Surrogate-model predictions

| Compound | System | Theory | Result |
|---|---|---|---|
| tetragonal ZrO2 | Sn_Zr–V_Zr pair [-4] | ML-predicted HSE06 | migration barrier 2.99 eV |
| cubic BN | interstitial Cr atom with charge +2 | surrogate r2SCAN | migration barrier 1.82 eV |
| monoclinic HfO2 | interstitial Co atom and B occupying one Hf site side by side | ML-HSE06 | complex binding energy, B_Hf(0) + Co_i(+3) → B_Hf–Co_i(+3) 1.74 eV |
| wurtzite GaN | Te on N's site next to interstitial Be | estimated HSE06 | defect-pair binding energy for Te_N(+1) + Be_i(+2) → Te_N–Be_i(+3) -0.86 eV |